Surrogate-model predictions for known or invented materials (not simulated directly):

According to ML-r²SCAN, Li₂CaGeTe₇Se₉ (No. 8) has a hole effective mass of 0.59 m_e.
According to ML-r²SCAN, Ba4Ta2O9 (Ima2) has a hole effective mass of 8.3 m_e.
At the ML-r²SCAN level, K₃BiTeHIrO₁₀ (No. 2) shows a hole effective mass of 7.9 m_e.
According to ML-r2SCAN+rVV10, C₄H₈Br₂CdN₈ (No. 14) has a hole effective mass of 4.7 m_e.
At the ML-r²SCAN level, AgCNH₂O₂ (No. 6) shows a hole effective mass of 1.85 m_e.
At the ML-r2SCAN+rVV10 level, C₁₁H₁₂ClFN₂Ga₂ (No. 2) shows a hole effective mass of 8.5 m_e.
At the ML-r²SCAN level, ZnSb₁₀O₁₆ (No. 55) shows a hole effective mass of 3.4 m_e.
At the ML-r2SCAN+U level, manganese hexafluorozirconate (No. 36) shows a hole effective mass of 25.4 m_e.